LaTiCrB6 (Imm2) by ML-r2SCAN meta-GGA → formation energy -0.7 eV/atom
Na4In3AsS8 (R-3m), vacant sulfur site (Va(S)) by ML-r2SCAN+rVV10 with HSE06 band edges (remark: further charges may be stable) → transition level above valence band (0/-1) 1.9 eV
BaP2PdO5 (P4/mbm), (101) surface, from the bulk band edges by ML-r2SCAN meta-GGA → ionization energy 5.2 eV
CrFeBr3Cl3 (P-1), (010) surface by ML-r2SCAN+rVV10 → surface energy 0.1 J/m2
NiMoO4 (C2/m), nickel interstitial (Ni(i)), under the most favorable growth conditions for the defect by ML-r2SCAN with HSE06 band edges (remark: further charges may be stable) → formation energy with Fermi level in mid gap 0.9 eV
NbS/CdS(0001) Schottky junction by ML-r2SCAN with HSE06 band edges (remark: this method failed a lab check) → electron barrier 0.0 eV
Ba3Cr2MoO9 (P63/mmc) by ML-r2SCAN+U and HSE06 → electronic permittivity 5.2
ThAuIn (P63/mmc), Au–In antisite pair, charge: 0 by ML-r2SCAN meta-GGA → energy to exchange two nearby atoms 0.5 eV
Nb2CS2/1L SnSe by ML-r2SCAN+rVV10 with HSE06 band edges (remark: this method failed a lab check) → electron barrier 1.6 eV
Cs2LiAuTe2 (Ibam) by ML-r2SCAN+rVV10 → shear modulus 10 GPa
Ni(111)/1L MoS2 by ML-r2SCAN+rVV10 → unrelaxed work of separation 1.5 J/m²
Cr2GeO8 (P-3m1) by ML-HSE06 hybrid DFT → electronic permittivity 4.0
Fd-3m Si(110) with a P4/nmm SrTiN2(001) overlayer by ML-r2SCAN+rVV10 with HSE06 band edges → valence offset (film less substrate) -0.1 eV
Ru2P2S (Pnma) by ML-r2SCAN+rVV10 → predicted band gap 0.0 eV
β-Al0.75Ga1.25O3/β-Al1.25In0.5Ga0.25O3 on β-Al0.5Ga1.5O3(−201) by an ML model of a dielectric-dependent hybrid + spin-orbit coupling (remark: this method failed a lab check) → electron barrier from the first layer into the second 0.0 eV
Sr2YZr3Al6Ni20 (Cmmm) by ML-r2SCAN meta-GGA → bulk modulus 127 GPa
C6H6NaLiO7 (P-1) by ML-r2SCAN+rVV10 → mean electron effective mass 6 m_e
amorphous Si30Al46H24 at 2.262 g/cm³ by ML-r2SCAN+rVV10 (remark: a learned potential made the glass) → Young's modulus 93 GPa
Mg7Mn3As2O18 (P-1), As vacancy by ML-HSE06 hybrid DFT (remark: further charges may be stable) → transition level above valence band (0/-1) 1.3 eV
amorphous Ta49Zr44Mg7 oxide by ML-r2SCAN meta-GGA (remark: a learned potential made the glass) → static dielectric constant 21
KPt4Ge2(001) surface (P42/mnm) by ML-r2SCAN meta-GGA → surface energy 0.9 J/m2
HfTi4NbBi2S16 (P-1) by ML-HSE06 hybrid DFT → predicted band gap 0.1 eV
non-crystalline La-H (18 at.% H, balance La, 1.476 g/cm3) by ML-r2SCAN+rVV10 (remark: a learned potential made the glass) → formation energy -0.2 eV/atom
YPdCuSn (F-43m) by ML-r2SCAN meta-GGA → shear modulus 26 GPa